Machine-learning estimates, not calculations

| Formula | Space group | Case | Functional | Binding energy associated with Fe_Al(0) + v_Al(-3) → Fe_Al–v_Al(-3) [eV] |
|---|---|---|---|---|
| wurtzite AlN | P63mc | Fe at an Al site paired with a vacancy on the Al site | estimated HSE06 | 0.36 |